Surrogate-model predictions

{"compound": "Fm-3m ScSe(100) on I-42m Cu2ZnSiTe4(001)", "method": "surrogate r2SCAN+rVV10", "remark": "this method failed a lab check: work of separation", "work of separation W_sep [J/m2]": 0.46}
{"compound": "C15 ScNi2(111)/hexagonal MgB2(10-11) interface", "method": "surrogate r2SCAN+rVV10", "work of separation W_sep [J/m2]": 3.75}